These calculated values have been blurred a little, so none is exact

zinc-blende CdTe, complex of As on the Te sublattice and a single H interstitial at nearest-neighbour separation by approximate HSE06 -> equilibrium binding energy at mid-gap 1.39 eV
MoS2 in P63/mmc, vanadium migration by the interstitial mechanism, bulk 2H, charge +2, unpaired electrons: 3 by approximate HSE06 (remark: r2SCAN's barrier changed by -0.14 eV from the smaller supercell to the larger, so it may not be converged in the cell's size) -> migration barrier in the (0 0 1) plane 1.39 eV
GaP, Zn_i^+2, zinc-blende by approximate HSE06 -> diffusion barrier (in all three dimensions) 0.66 eV
monoclinic HfO2, substitutional Nb on the Hf site with Sc substituting for Hf as its nearest neighbour by approximate HSE06 -> charge transition level (0/-1) below the conduction band minimum 2.49 eV
wurtzite GaN, substitutional As on the N site immediately neighbouring an extra N atom between lattice sites by approximate HSE06 (remark: As_N–N_i(-1) is lower with its parts further apart) -> position of the 0/-1 level above the VBM 2.75 eV
Pt in Fm-3m, vacancy-mediated Re diffusion, fcc, on Pt's site, paired with a vacancy of Pt by approximate r2SCAN -> diffusion barrier (in all three dimensions) 3.28 eV
monoclinic ZrO2, C substituting for O directly beside La on the Zr sublattice by approximate HSE06 -> ε(-1/-3) measured down from the conduction band edge 1.9 eV
InGaZnO4 in P2/m, Al in place of one Ga atom next to Sn in place of one Ga atom, an ordered alloy by approximate HSE06 -> charge-conserving binding energy for Al_Ga(0) + Sn_Ga(+1) → Al_Ga–Sn_Ga(+1) -0.2 eV